Surrogate-model predictions

monoclinic HfO2 (P21/c), boron replacing a hafnium atom next to substitutional fluorine on the oxygen sublattice; ML-predicted HSE06; binding energy (attraction positive) for B_Hf(+1) + F_O(+1) → B_Hf–F_O(+2) 0.41 eV
4H-SiC, Ga-on-C substitution next to a single Cu interstitial; ML-predicted HSE06; binding energy (positive if they attract) (Ga_C(0) + Cu_i(+1) → Ga_C–Cu_i(+1)) 0.62 eV